Estimated by a model fitted to DFT

Within ML-estimated HSE06, interstitial lithium beside substitutional tin on the gallium sublattice in ZB GaAs is found to have a binding energy in the neutral charge state of -0.05 eV.

Within ML-HSE06, a nearest-neighbor pair of a F interstitial and Se in place of one O atom in α-Al2O3 is found to have a complex binding energy, Se_O(+1) + F_i(0) → Se_O–F_i(+1) of 1.94 eV.

Within estimated HSE06, the 1NN complex of a single P atom replacing O with the F interstitial in α-quartz SiO2 is found to have a fixed-charge binding energy for P_O(+1) + F_i(-1) → P_O–F_i(0) of 3.12 eV.

Within ML-predicted HSE06, Si on Ga's site next to interstitial O in zinc-blende GaP is found to have a binding energy in the neutral charge state of 0.32 eV.